Estimates, from a fitted model

Columns: ML-estimated band gap [electron volts]; ML-estimated hardness [GPa]; ML-estimated modulus of elasticity [GPa]
Ca2BrO, 3.86, 2.53, 76
Ba2AgB3, 1.36, 5.3, 71
La2ZnS4 (I-43d, no. 220), 2.76, 2.98, 81
Cs2SnI4.58Br1.42, 1.43, 0.63, 13.4
Cs3Bi0.9Sb1.1Br9, 2.39, 0.57, 18.5
Mg0.97Cr1.93Nb0.05S4, 1.72, 4.29, 87
Ag0.55SPb0.45, 0.86, 0.77, 41.0
FeZnIr3O8, 0.93, 10.3, 171
Ce2FeSb2S4Cl6, 1.95, 1.38, 41.2
MgMnGe2N4, 2.80, 11.8, 204
Rb8Cd3Te6MoO22, 3.68, 2.29, 46.6
Na3NdAs2, 1.02, 2.46, 63
Sr0.9Cu0.1O, 2.75, 6.0, 134
K3P3(ScO6)2, 5.72, 6.7, 112
Ca2AlBiO6, 2.94, 9.7, 218
Cs2ZrBr3Cl3, 3.84, 0.80, 18.4